Estimates from a network trained on simulations for possibly hypothetical materials:

1. CuCdGaTe3 (No. 8): ML-HSE06 predicted electronic band gap 0.96 eV
2. Mg4ZnS5 (No. 160): ML-evGW0 predicted electronic band gap 4.89 eV
3. Bi20Ti9N32 (No. 155): ML-HSE06 predicted electronic band gap 1.42 eV
4. Rb3Sc(AsO4)2 (No. 164): ML-G0W0 with spin-orbit coupling predicted electronic band gap 7.11 eV
5. Zr2TiPoO8 (No. 71): ML-HSE06 predicted electronic band gap 3.44 eV
6. In2Co13RhO24 (No. 1): ML-GW (G0W0 from r²SCAN) predicted electronic band gap 1.33 eV
7. Si2In11P (No. 36): ML-HSE06 predicted electronic band gap 0.00 eV
8. Er3SiO4(SeO3)2F (No. 52): ML-HSE06 (remark: 4f levels left out) predicted electronic band gap 6.03 eV
9. Al10Ga15Sb15Te9Se6 (C2/c): ML-DD-r²SCANH with spin-orbit coupling predicted electronic band gap 1.35 eV
10. CoMnTe6 (No. 148): ML-HSE06 predicted electronic band gap 0.00 eV
11. Lu2ZnS4 (P63mc): an ML model of an optimally tuned hybrid with spin-orbit coupling predicted electronic band gap 3.14 eV
12. Rb20La9In3O4 (No. 4): ML-HSE06 predicted electronic band gap 0.00 eV
13. Sc2BrF5 (No. 123): ML-HSE06 predicted electronic band gap 4.93 eV
14. AlNb3O6 (P63/mcm): ML-HSE06 predicted electronic band gap 1.81 eV
15. Be2W3O8 (Pmmn): ML-HSE06 predicted electronic band gap 2.20 eV
16. C3H6KNO5 (R-3m): ML-HSE06 predicted electronic band gap 5.85 eV
17. Ti11Zr7N24 (No. 38): ML-HSE06 predicted electronic band gap 0.25 eV
18. BeCd3Te3O13 (No. 180): ML-HSE06 predicted electronic band gap 2.88 eV
19. Hg3CdS4 (No. 31): ML-HSE06+D3 predicted electronic band gap 0.87 eV
20. Cd4PS2H (I-4): ML-HSE06 predicted electronic band gap 1.77 eV
21. CsPt3In5Ga (No. 166): ML-HSE06 predicted electronic band gap 0.00 eV
22. Ag3SbSe3 (No. 14): ML-HSE06 predicted electronic band gap 1.70 eV
23. CsScReO4Cl3 (No. 1): ML-HSE06 predicted electronic band gap 4.03 eV
24. NbTlO4 (No. 15): ML-G0W0 with spin-orbit coupling predicted electronic band gap 3.07 eV